Interstitial O in Hf2OAs2 (space group P1) was studied in an ML model of the study of a defect (r2SCAN, against HSE06's band edges) (remark: further charges may be stable), where its ΔE<sub>f</sub> of the defect at midgap under optimal growth conditions for its formation equals 2.02 eV.

C<sub>4</sub>H<sub>7</sub>N<sub>3</sub>O<sub>2</sub> (space group P2<sub>1</sub>/c, No. 14) was studied in ML-r2SCAN+rVV10, where its bulk elastic modulus equals 16.8 GPa.